# Learned estimates of DFT results

Task: estimate the ML-r²SCAN result for a neutral Ag vacancy in Y6Cu2Ag (space group P-62m) (Ag-rich).
Answer: formation energy E_f 1.20 eV

Task: estimate the ML-r²SCAN result for the point defect v_{N}^0 in V3TiN2 (space group P63/mmc) (nitrogen chemical potential at its upper limit).
Answer: formation energy E_f 3.40 eV

Q: What does ML-r2SCAN+rVV10 give for the point defect V_{Se}^0 in ZrCdK2Se4 (space group P2/m) (selenium chemical potential at its upper limit)?
A: The formation energy E_f is 2.68 eV.

Q: What does ML-r2SCAN+rVV10 give for the point defect V_{Nb}^0 in Al2NbNiTh2 (space group Pmm2) (niobium chemical potential at its upper limit)?
A: The formation energy E_f is 1.77 eV.

Task: estimate the ML-r2SCAN+U result for a neutral O vacancy in AgTeO3 (space group R-3) (O-rich).
Answer: formation energy E_f 1.57 eV

Task: estimate the ML-r²SCAN result for the point defect V_{S}^0 in Ag2GeS3 (space group P212121) (sulfur chemical potential at its upper limit).
Answer: formation energy E_f 1.21 eV

Task: estimate the ML-r2SCAN+U result for the point defect V_{O}^0 in MoFeBa2O6 (space group R-3m) (oxygen chemical potential at its upper limit).
Answer: formation energy E_f 4.27 eV

Task: estimate the ML-r²SCAN result for the point defect V_{Zn}^0 in ZnCuO2 (space group I-42d) (zinc chemical potential at its upper limit).
Answer: formation energy E_f 4.50 eV

Q: What does ML-r²SCAN give for the point defect V_{Gd}^0 in Gd4CaON4 (space group I4/m) (gadolinium chemical potential at its upper limit)?
A: The formation energy E_f is 8.07 eV.

Task: estimate the ML-r²SCAN result for the point defect V_{In}^0 in B2 InTe (indium chemical potential at its upper limit).
Answer: formation energy E_f -0.09 eV

Q: What does ML-HSE06 give for the point defect V_{O}^0 in BiCo4Pu4Sr3O24 (space group I-4m2) (oxygen chemical potential at its upper limit)?
A: The formation energy E_f is 0.79 eV.

Task: estimate the ML-r²SCAN result for a neutral O vacancy in BiSc2O6 (space group Pnma) (O-rich).
Answer: formation energy E_f -0.40 eV

Task: estimate the ML-r2SCAN+U result for the point defect V_{Mg}^0 in Mg2NO3 (space group Immm) (magnesium chemical potential at its upper limit).
Answer: formation energy E_f 6.00 eV

Task: estimate the ML-r²SCAN result for the point defect V_{As}^0 in Hf2B2As (space group R-3m) (arsenic chemical potential at its upper limit).
Answer: formation energy E_f 3.20 eV

Task: estimate the ML-r²SCAN result for the point defect V_{Mg}^0 in Mg3PtCa4 (space group Cmm2) (magnesium chemical potential at its upper limit).
Answer: formation energy E_f 0.65 eV

Q: What does ML-PBEsol give for the point defect V_{La}^0 in Cu2Ca3La (space group P6/mmm) (lanthanum chemical potential at its upper limit)?
A: The formation energy E_f is 1.42 eV.

Task: estimate the ML-r²SCAN result for a neutral N vacancy in Pa3AsN4 (space group R-3m) (N-rich).
Answer: formation energy E_f 2.96 eV

Q: What does ML-r²SCAN give for the point defect V_{O}^0 in WCdBa2O6 (space group P21/c) (oxygen chemical potential at its upper limit)?
A: The formation energy E_f is 4.79 eV.

Task: estimate the ML-r²SCAN result for the point defect V_{Ge}^0 in CoFe2Ge (space group P21/m) (germanium chemical potential at its upper limit).
Answer: formation energy E_f 1.68 eV

Task: estimate the ML-r²SCAN result for the point defect V_{As}^0 in CuSr4AsS3 (space group P63/mmc) (arsenic chemical potential at its upper limit).
Answer: formation energy E_f 3.99 eV

Q: What does ML-r2SCAN+U+rVV10 give for a neutral H vacancy in C3H9F6N3O2Cr2 (space group P2221) (H-rich)?
A: The formation energy E_f is 1.99 eV.

Task: estimate the ML-r²SCAN result for the point defect V_{Ti}^0 in Ti2Te (space group Pbcn) (titanium chemical potential at its upper limit).
Answer: formation energy E_f 0.96 eV

Task: estimate the ML-r²SCAN result for a neutral S vacancy in CdZnS2 (space group R3m) (S-rich).
Answer: formation energy E_f 2.65 eV

Q: What does ML-r2SCAN+rVV10 give for the point defect V_{S}^0 in InScNa2S4 (space group R-3m) (sulfur chemical potential at its upper limit)?
A: The formation energy E_f is 3.24 eV.

Q: What does ML-r2SCAN+U give for the point defect V_{O}^0 in SiO2 (space group P6322) (oxygen chemical potential at its upper limit)?
A: The formation energy E_f is 5.86 eV.

Q: What does ML-r²SCAN give for the point defect V_{Al}^0 in AlGaZnTe3Se (space group P1) (aluminum chemical potential at its upper limit)?
A: The formation energy E_f is 3.50 eV.

Q: What does ML-r²SCAN give for the point defect V_{Ti}^0 in NiTiP (space group Pnma) (titanium chemical potential at its upper limit)?
A: The formation energy E_f is 2.22 eV.

Task: estimate the ML-r2SCAN+rVV10 result for the point defect V_{Sb}^0 in LaSb (space group F-43m) (antimony chemical potential at its upper limit).
Answer: formation energy E_f 3.65 eV

Q: What does ML-r²SCAN give for the point defect V_{Se}^0 in ordered Sr0.5Ca0.5Se (space group P21) (selenium chemical potential at its upper limit)?
A: The formation energy E_f is 5.03 eV.

Task: estimate the ML-r²SCAN result for the point defect V_{O}^0 in GaAsO3 (space group P-1) (oxygen chemical potential at its upper limit).
Answer: formation energy E_f 3.63 eV

Q: What does ML-r2SCAN+U give for the point defect V_{O}^0 in CrDyTeO6 (space group P-31c) (oxygen chemical potential at its upper limit)?
A: The formation energy E_f is 3.68 eV.

Task: estimate the ML-r²SCAN result for the point defect V_{Ge}^0 in HfPt2Ge (space group Cmcm) (germanium chemical potential at its upper limit).
Answer: formation energy E_f 1.30 eV